ML estimates for real and hypothetical materials (not simulated directly)

When Sr4Mn3FeAs2 (space group C2/m) is calculated with ML-DFT-r2SCAN, the plasma frequency is 1.2 eV.
We ran ML-r2SCAN+rVV10 with HSE06 band edges on substitutional B on the As site in arsenic trisulfide (space group P21/c) (remark: further charges may be stable) and found that its transition level above valence band (0/-1) is 2.2 eV.
We ran ML-r2SCAN+rVV10 on Sr4P (space group Fdd2) and found that its predicted band gap is 0.0 eV.
We ran ML-DFT-r2SCAN on a neutral Ni vacancy in Ni3Zn2Ge4 (space group P-3m1) (Ni-rich) and found that its formation energy is 0.8 eV.
When ordered Sb2Se0.5S2.5 (space group Pmn21) is calculated with ML-r2SCAN+rVV10, the formation energy is -0.3 eV per atom.
When MnSb on amorphous ZrO2 is calculated with ML-DFT-r2SCAN (remark: a learned potential made the glass; this method failed a lab check), the effective work function is 4.6 eV.
We ran ML-DFT-r2SCAN on AlTePt2 (space group P42/mmc) and found that its phonon-limited resistivity at 300 K is 30 μΩ cm.
We ran ML-r2SCAN+rVV10 on KRb4Th2S (space group I4/mmm) and found that its formation energy is -0.3 eV per atom.
When Al and Ge on each other's sites in MnAlGe (space group I41md) (charge: 0) is calculated with ML-DFT-r2SCAN, the energy to exchange two nearby atoms is 0.1 eV.
When Ba5Cu4 (space group I4/mmm) is calculated with ML-DFT-r2SCAN, the shear modulus is 9 GPa.
We ran ML-r2SCAN+U on FeSn2SbO8 (space group Immm) (remark: without LO-TO splitting) and found that its highest zone-center phonon is 784 cm⁻¹.
We ran ML-HSE06 with spin–orbit coupling on AlAs0.6875P0.3125/Al0.375Ga0.625As on GaAs(110) (remark: this method failed a lab check) and found that its hole barrier from the first layer into the second is -0.5 eV.